Estimated by a model fitted to DFT

hexagonal lanthanum sesquioxide, strontium-iron pair (Sr_La–Fe_La) | estimated HSE | binding energy for neutral pair from neutral constituents (positive means attraction) 0.71 eV